Surrogate-model predictions

Crystal	Theory	Remark	Work per unit area to separate the interface into two free surfaces [J/m^2]
YPO4(110) [I41/amd] covered by TmAu(110) [Pm-3m]	ML-predicted r2SCAN+rVV10	this method failed a lab check: work of separation	1.3